Neural-network predictions for possibly hypothetical materials (not calculations).

| Crystal | Space group | Functional | Result |
|---|---|---|---|
| orthorhombic Ni₂O₈SbSi | Cmmm, #65 | ML-HSE06 hybrid DFT | predicted energy gap 0.06 eV |
| Ra2AuI3 | P21/m | ML-r2SCAN+rVV10 | average electron effective mass 0.54 m0 |